At the ML-r2SCAN with HSE06 band edges level, a Scᵢ center in ScVO₄ in I4₁/a, tetragonal (remark: further charges may be stable) shows a transition level ε(+1/0) measured from the VBM of 2.90 eV.

At the ML-r²SCAN level, SrBe4O5 in P21/c shows an ion-clamped dielectric constant (r²SCAN) of 2.96.

At the ML-r²SCAN level, Na₃(CN₂)(N₃) in Pm3̄m, cubic shows an ε∞ of 2.54.

At the ML-r²SCAN level, the (201̄) Ba(FO₃)₂·H₂O surface in C2/c, monoclinic shows an E_vac − E_VBM of 7.16 eV.

At the ML-r²SCAN level, the YPt₂/ZnO(0001) interface shows an interfacial energy per unit area (γ_int) of -2.30 J/m^2.

According to ML-r2SCAN with HSE06's shift, amorphous Al83B11Si6 oxide (remark: a learned potential made the glass; this method failed a lab check) has a predicted optical band gap (Tauc) of 5.84 eV.

At the ML-r²SCAN level, HgHS in P2₁/c, monoclinic shows a low-frequency dielectric constant of 12.0.

At the ML-r²SCAN level, CaNb₂CoRh₁₁ in Cmm2, orthorhombic shows a predicted energy band gap of 0.00 eV.

According to ML-r²SCAN, BaBi₄Si₃O₁₃ in P1̄, triclinic has a predicted energy band gap of 3.92 eV.

At the ML-r2SCAN+rVV10 level, the (001) surface of SmAgTe2 in P-421m (remark: 4f levels left out) shows an E_vac − E_VBM of 5.29 eV.

According to ML-r2SCAN+rVV10, the (011̄8) CdGaSbTe surface in R3m, rhombohedral has an E_vac − E_VBM of 5.06 eV.

At the ML-HSEsol level, DyAl₂As₁₅ in C2, monoclinic (remark: without LO-TO splitting) shows a top zone-centre optical mode of 352 1/cm.